In<sub>2</sub>IrLa (#57)
functional: ML-r2SCAN meta-GGA
estimated E<sub>g</sub>: 0.00 eV

B<sub>3</sub>CCo<sub>4</sub>Ta<sub>4</sub> (#10)
functional: ML-r2SCAN meta-GGA
estimated E<sub>g</sub>: 0.00 eV